Approximate values from a learned model for known or invented materials (not first-principles results):

formula; symmetry; system; functional; result
Nb2VIr; P42/mmc; (221) surface; ML-RPBE; energy of nitrogen adsorption with the revised Perdew–Burke–Ernzerhof (RPBE) functional -2.12 eV
Y2Hf4CuP2; P-62m; (10-10) surface; ML-RPBE; energy of nitrogen adsorption with the revised Perdew–Burke–Ernzerhof (RPBE) functional -2.71 eV
CoRhGe2; C2/m; (001) surface; an ML model of the study of adsorption in HSE06 (starting from r2SCAN's structures); HSE06 ΔE_ads(H) -0.55 eV
Ti6Mn5Ir; Immm; (112) surface; ML-RPBE; energy of nitrogen adsorption with the revised Perdew–Burke–Ernzerhof (RPBE) functional -1.96 eV
Tl6TeO12; R-3; (0001) surface plane; ML-RPBE; energy of oxygen adsorption with the revised Perdew–Burke–Ernzerhof (RPBE) functional 3.42 eV
Pt3Cu2Fe; P4/mmm; (111) surface plane; ML-DFT (r2SCAN); meta-GGA (r2SCAN) adsorption energy for *O 0.36 eV
Bi7PdZr3; Pnma; (101) surface plane; ML-RPBE; energy of hydrogen adsorption with the revised Perdew–Burke–Ernzerhof (RPBE) functional -0.19 eV
CuPd3N; Pm-3m; (100) surface plane; an ML model of the study of adsorption in HSE06+D4 (starting from r2SCAN's structures); E_ads of OH (HSE06+D4) 0.08 eV
BaPtIn; P213; (100) surface; an ML model of the study of adsorption in HSE06+D4 (starting from r2SCAN's structures); E_ads(F) from HSE06+D4 -2.11 eV
CoZrHf3; Cm; (001) surface plane; an ML model of the study of adsorption in HSE06+D4 (starting from r2SCAN+rVV10's structures); E_ads of CO (HSE06+D4) -3.69 eV
Mg5Se8; C2/m; (11-1) surface; ML-DFT (r2SCAN); meta-GGA (r2SCAN) adsorption energy for *H 0.42 eV
SZn4; I4/m; (121) surface; an ML model of the study of adsorption in HSE06 (starting from r2SCAN's structures); energy of adsorption of CO from the Heyd–Scuseria–Ernzerhof (HSE06) functional -0.19 eV
Tb4Rh2C3; P2/m; (001) surface; an ML model of the study of adsorption in HSE06+D4 (starting from r2SCAN's structures); E_ads of N2 (HSE06+D4) -1.33 eV
CrMo2W; F-43m; (110) surface plane; an ML model of the study of adsorption in HSE06 (starting from r2SCAN's structures); HSE06 ΔE_ads(Cl) -2.12 eV
NiTbAs; P-6m2; (10-11) surface plane; ML-RPBE; energy of hydrogen adsorption with the revised Perdew–Burke–Ernzerhof (RPBE) functional -0.93 eV
TiCaK2O4; I-4; (001) surface plane; an ML model of the study of adsorption in HSE06 (starting from r2SCAN's structures); HSE06 ΔE_ads(H) 0.56 eV